Neural-network predictions:

[ML-r²SCAN] Ti2VGa (space group P4/mmm): ρλ along the most favorable axis = 14 ×10⁻¹⁶ Ω m²
[ML-r²SCAN] SrLa3Zn4 (space group P4/mmm): ρλ along the most favorable axis = 16 ×10⁻¹⁶ Ω m²
[ML-r²SCAN] V2Zn12BSb2PdRh (space group P-6m2): ρλ along the most favorable axis = 22 ×10⁻¹⁶ Ω m²
[ML-r²SCAN] La12ZnNi4Ge4As5 (space group P-3m1): ρλ along the most favorable axis = 38 ×10⁻¹⁶ Ω m²
[ML-r²SCAN] MgNi9Sb2 (space group P4/mmm): ρλ along the most favorable axis = 24 ×10⁻¹⁶ Ω m²
[ML-r²SCAN] Ni3IrB2 (space group C2/m): ρλ along the most favorable axis = 11 ×10⁻¹⁶ Ω m²
[ML-r²SCAN] Y2Co5Ag8Rh5 (space group P-42m): ρλ along the most favorable axis = 16 ×10⁻¹⁶ Ω m²
[ML-r²SCAN] Ca8Sn2Pt (space group Cm): ρλ along the most favorable axis = 54 ×10⁻¹⁶ Ω m²
[ML-r²SCAN] Hf2Co3Sn5 (space group Cmc2_1): ρλ along the most favorable axis = 19 ×10⁻¹⁶ Ω m²
[ML-r²SCAN] PtRuO4 (space group I4_1md): ρλ along the most favorable axis = 68 ×10⁻¹⁶ Ω m²
[ML-r2SCAN+rVV10] La2CuRh4 (space group P-4m2): ρλ along the most favorable axis = 15 ×10⁻¹⁶ Ω m²
[ML-r2SCAN+rVV10] ordered PtTe0.5S0.5 (space group R3m): ρλ along the most favorable axis = 10 ×10⁻¹⁶ Ω m²
[ML-r²SCAN] Mn4Al11 (space group P-1): ρλ along the most favorable axis = 26 ×10⁻¹⁶ Ω m²
[ML-r²SCAN] Al2Au3Sn (space group P4/mmm): ρλ along the most favorable axis = 10 ×10⁻¹⁶ Ω m²
[ML-r²SCAN] ZrTa3Co2 (space group Fmm2): ρλ along the most favorable axis = 14 ×10⁻¹⁶ Ω m²
[ML-r²SCAN] Pd4AgAl (space group P4/mmm): ρλ along the most favorable axis = 10 ×10⁻¹⁶ Ω m²
[ML-r²SCAN] La2Ni3AuGa4 (space group P-4m2): ρλ along the most favorable axis = 10 ×10⁻¹⁶ Ω m²
[ML-r2SCAN+rVV10] GePd2Te6 (space group P-31m): ρλ along the most favorable axis = 15 ×10⁻¹⁶ Ω m²
[ML-r²SCAN] Ca3LaV6CdGe3 (space group Cmcm): ρλ along the most favorable axis = 22 ×10⁻¹⁶ Ω m²
[ML-r²SCAN] ordered LaNi2Ga1.5Al0.5 (space group P-4m2): ρλ along the most favorable axis = 10 ×10⁻¹⁶ Ω m²
[ML-r²SCAN] Ti5W3 (space group P4/mmm): ρλ along the most favorable axis = 7 ×10⁻¹⁶ Ω m²
[ML-r²SCAN] Mn4Al5Cu8Ni3 (space group I4/mmm): ρλ along the most favorable axis = 10 ×10⁻¹⁶ Ω m²
[ML-r²SCAN] Y6NiTe4 (space group Cmcm): ρλ along the most favorable axis = 26 ×10⁻¹⁶ Ω m²
[ML-r²SCAN] TiFePd4 (space group P4/mmm): ρλ along the most favorable axis = 9 ×10⁻¹⁶ Ω m²
[ML-r²SCAN] La2YZn4Ga3 (space group P-4m2): ρλ along the most favorable axis = 21 ×10⁻¹⁶ Ω m²
[ML-r²SCAN] CoIrGa3 (space group Imma): ρλ along the most favorable axis = 14 ×10⁻¹⁶ Ω m²
[ML-r²SCAN] CaCu5Ga2 (space group Immm): ρλ along the most favorable axis = 9 ×10⁻¹⁶ Ω m²
[ML-r2SCAN+rVV10] CaIn2Bi (space group P-62c): ρλ along the most favorable axis = 17 ×10⁻¹⁶ Ω m²
[ML-r2SCAN+rVV10] ordered Sr0.5Ba0.5Sb2 (space group Pm): ρλ along the most favorable axis = 206 ×10⁻¹⁶ Ω m²
[ML-r²SCAN] Nb2PtCr3 (space group Cmmm): ρλ along the most favorable axis = 11 ×10⁻¹⁶ Ω m²
[ML-r²SCAN] Ti4SnN2Se (space group P-6m2): ρλ along the most favorable axis = 10 ×10⁻¹⁶ Ω m²
[ML-r²SCAN] LaScIr (space group C2): ρλ along the most favorable axis = 18 ×10⁻¹⁶ Ω m²